Estimates, from a fitted model

Columns: ML-estimated bulk modulus B [gigapascals]; ML-estimated atomic volume Ω [Å³]; ML-estimated formation enthalpy [eV per atom]
Ba₀.₁Sr₀.₉O: 90 17.5 -3.04
LaCrP₃: 105 18.2 -0.92
Br₂O₃: 16.6 17.9 -0.04
Be₃Al₁.₉₈Cr₀.₀₂Si₆O₁₈ (P6/mcc): 179 11.8 -3.18
KIn(GeO3)2: 78 14.0 -2.02
HoFe₀.₀₁Mn₃.₉₉Al₈: 105 15.3 -0.33
Ti₇SiO₁₂: 199 10.5 -3.15
RhH: 224 8.1 0.03